crystal; space group; case; method; remark; result
orthorhombic V6Cr5Ru; No. 71; -; ML-r2SCAN meta-GGA; -; estimated band gap 0.00 eV
orthorhombic RuIrTaSe6; No. 62; -; ML-r2SCAN+rVV10; -; hole mass 1.46 m_e
triclinic MnBi4Sb4S3O8; No. 1; -; ML-r2SCAN meta-GGA; -; mean electron mass 0.55 m_e
trigonal Mg3Nb6O11; No. 164; -; ML-r2SCAN meta-GGA; -; mean linear thermal expansion at 300 K 5.4 ppm/K
hexagonal close-packed Os (0001)/cubic GaSb (110) Schottky contact, coincidence cell 4; -; -; ML-r2SCAN+rVV10 with HSE06 band edges; this method failed a lab check; electron barrier 0.20 eV
monoclinic ordered Sr0.25Ca0.75O2; No. 13; -; ML-HSE06 hybrid DFT; -; estimated band gap 5.02 eV
hexagonal Pt2In2Te5; No. 194; -; ML-HSE06 hybrid DFT; -; estimated band gap 0.00 eV
trigonal AuICl6; No. 159; -; ML-r2SCAN+rVV10; -; estimated band gap 1.46 eV
Lu2O3–Al2O3–In2O3 glass (67 mol% Lu2O3, 24 mol% Al2O3, 9 mol% In2O3); -; -; ML-r2SCAN+rVV10; a learned potential made the glass; formation energy -3.42 eV/atom
orthorhombic Ca3Pd2Pt; No. 65; -; ML-r2SCAN meta-GGA; -; plasma frequency 3.84 eV
Mg2Al2Te3S2; P-3m1; -; ML-r2SCAN+rVV10; -; mean electron mass 0.43 m_e
monoclinic La2SiO5 (10-1) deposited on rhombohedral KNdS2 (0001), coincidence cell 3; -; -; ML-r2SCAN+rVV10 with HSE06 band edges; 4f levels left out; valence offset (film less substrate) -2.22 eV
Ca6La18Mg3Ag20; Pm; -; ML-r2SCAN meta-GGA; -; estimated band gap 0.00 eV
trigonal Ba6N3Br2Cl; No. 164; -; ML-r2SCAN+rVV10; -; mean electron mass 0.60 m_e
orthorhombic La3Cu; No. 62; -; ML-r2SCAN meta-GGA; -; plasma frequency 1.77 eV
β-Al0.5In0.25Ga1.25O3/β-Al1.25In0.25Ga0.5O3 on β-AlIn0.25Ga0.75O3(−201); -; -; an ML model of a dielectric-dependent hybrid + spin-orbit coupling; this method failed a lab check; hole barrier from the first layer into the second 0.28 eV
trigonal KPt8; No. 164; (0001)-oriented surface; ML-r2SCAN meta-GGA; -; surface energy 0.60 J/m2
orthorhombic GaVS4; No. 63; point defect Cd_i, in the growth environment that most promotes this defect; ML-r2SCAN with HSE06 band edges; further charges may be stable; formation energy with Fermi level in mid gap 0.80 eV
Imma Ca3GeO(121) on Cmce LaOS(201); -; -; ML-r2SCAN+rVV10 with HSE06 band edges; -; valence offset (film less substrate) 1.97 eV
(In2O3)0.527(WO3)0.214(SiO2)0.137(GeO2)0.122 glass; -; -; ML-r2SCAN meta-GGA; a learned potential made the glass; static dielectric constant 14.5
Ge27Sb30Te29Se14 glass (at.%); -; -; ML-r2SCAN with HSE06's shift; "a learned potential made the glass; this method failed a lab check"; estimated Tauc gap 0.45 eV
TiN (001) bonded to HfC (110) (rock salt type); -; -; ML-r2SCAN+rVV10; this method failed a lab check; work of separation 2.92 J/m²
Rb3BiCl6; R-3c; at 300 K; ML-r2SCAN+U+rVV10; -; isotopically pure lattice thermal conductivity 0.46 W/(m K)
tetragonal Be2GeSiP4; No. 82; -; ML-r2SCAN meta-GGA; without LO-TO splitting; top optical phonon 601 cm-1
CuMn2CrO6; C2/m; neutral O vacancy, O-rich; ML-r2SCAN meta-GGA; -; defect formation energy 3.17 eV
tetragonal LiMgZnInSe4; No. 82; (101)-oriented surface; ML-r2SCAN+rVV10; -; surface energy 0.66 J/m2
triclinic CaTaO3; No. 2; -; ML-HSE06 hybrid DFT; -; estimated band gap 1.47 eV
monoclinic strontium hydroxide bromide; No. 12; -; ML-r2SCAN meta-GGA; -; hole mass 2.92 m_e
hexagonal C10H16F4Se; No. 174; -; ML-HSE06 hybrid DFT; -; estimated band gap 5.52 eV
orthorhombic Cu4In; No. 74; -; ML-r2SCAN meta-GGA; -; energy of formation 0.03 eV/atom
ScNbO4; I41md; neutral O vacancy, O-rich; ML-r2SCAN meta-GGA; -; defect formation energy 6.10 eV
monoclinic NaAlP4O12; No. 14; -; ML-r2SCAN meta-GGA; -; hole mass 11.6 m_e